Learned estimates of DFT results (not calculations)

formula	space group	method	remark	result
YBiO2S	P4mm	ML-r2SCAN meta-GGA	without LO-TO splitting	highest Γ-point phonon frequency 487 1/cm
Sn2CaSr2C2	P2_1/m	ML-r2SCAN meta-GGA	-	resistivity ρ at 300 K 33 μΩ·cm